Properties predicted by machine learning for possibly hypothetical materials (not simulated directly).

We ran ML-r²SCAN+rVV10 on CaLaAl2VW2O14 [Cmcm] (remark: without LO-TO splitting) and found that its highest zone-center phonon frequency is 969 cm-1.
We ran ML-DFT-r2SCAN on K2SmMoO4(PO4) [Ibca, no. 73] (remark: without LO-TO splitting) and found that its highest zone-center phonon frequency is 1105 cm-1.
We ran ML-DFT-r2SCAN on Ag6Ge3Mo2WS4O8 [P-1, no. 2] (remark: without LO-TO splitting) and found that its highest zone-center phonon frequency is 771 cm-1.
When Sn5Ti5O13 [P-1, no. 2] is calculated with ML-PBEsol+U (remark: without LO-TO splitting), the highest zone-center phonon frequency is 718 cm-1.
We ran ML-r²SCAN+U on K2Ni3(PO4)2(OH)2 [C2/m] (remark: without LO-TO splitting) and found that its highest zone-center phonon frequency is 3574 cm-1.
We ran ML-DFT-HSE06 on La2TeS2 [Immm, no. 71] (remark: without LO-TO splitting) and found that its highest zone-center phonon frequency is 277 cm-1.
We ran ML-DFT-r2SCAN on Cs2Ti(IO3)6 [R-3, no. 148] (remark: without LO-TO splitting) and found that its highest zone-center phonon frequency is 850 cm-1.
We ran ML-r²SCAN+rVV10 on Cd4SSe3 [P-43m, no. 215] (remark: without LO-TO splitting) and found that its highest zone-center phonon frequency is 246 cm-1.
We ran ML-r²SCAN+U on Ca3Co2O7 [Cmc2_1, no. 36] (remark: without LO-TO splitting) and found that its highest zone-center phonon frequency is 667 cm-1.
We ran ML-DFT-r2SCAN on La3SO7 [Pmn2_1, no. 31] (remark: without LO-TO splitting) and found that its highest zone-center phonon frequency is 938 cm-1.
We ran ML-r²SCAN+U on Bi2NiRbTe6 [R3, no. 146] (remark: without LO-TO splitting) and found that its highest zone-center phonon frequency is 180 cm-1.
When GeIn2Te4 [P4_1, no. 76] is calculated with ML-DFT-r2SCAN (remark: without LO-TO splitting), the highest zone-center phonon frequency is 193 cm-1.
We ran ML-DFT-r2SCAN on Si(SO3)2 [P2_1/c, no. 14] (remark: without LO-TO splitting) and found that its highest zone-center phonon frequency is 1098 cm-1.
When Mn6S2AsP [P2_1/c, no. 14] is calculated with ML-r²SCAN+rVV10 (remark: without LO-TO splitting), the highest zone-center phonon frequency is 363 cm-1.
When Sr2Mg3S5 [P3, no. 143] is calculated with ML-DFT-r2SCAN (remark: without LO-TO splitting), the highest zone-center phonon frequency is 395 cm-1.
We ran ML-r²SCANh on Fe2Pt2O7 [Fd-3m] (remark: without LO-TO splitting) and found that its highest zone-center phonon frequency is 765 cm-1.
We ran ML-PBEsol+U on Ca2CoNi3O8 [Cm, no. 8] (remark: without LO-TO splitting) and found that its highest zone-center phonon frequency is 631 cm-1.
When NiSb12Pd2N [C2/m, no. 12] is calculated with ML-DFT-r2SCAN (remark: without LO-TO splitting), the highest zone-center phonon frequency is 445 cm-1.
When Rb2ZrSe3 [Cmcm, no. 63] is calculated with ML-r²SCAN+rVV10 (remark: without LO-TO splitting), the highest zone-center phonon frequency is 294 cm-1.
When Hf4FeNi [I422] is calculated with ML-DFT-r2SCAN (remark: without LO-TO splitting), the highest zone-center phonon frequency is 235 cm-1.
We ran ML-DFT-PBEsol on Ti7TeO16 [Cm, no. 8] (remark: without LO-TO splitting) and found that its highest zone-center phonon frequency is 864 cm-1.
When Al4Ga4Se3S9 [Pmm2, no. 25] is calculated with ML-r²SCAN+rVV10 (remark: without LO-TO splitting), the highest zone-center phonon frequency is 521 cm-1.
When Hf3Sn2C2 [P31m, no. 157] is calculated with ML-DFT-r2SCAN (remark: without LO-TO splitting), the highest zone-center phonon frequency is 613 cm-1.
We ran ML-DFT-r2SCAN on YAlGeO5 [Pbam, no. 55] (remark: without LO-TO splitting) and found that its highest zone-center phonon frequency is 855 cm-1.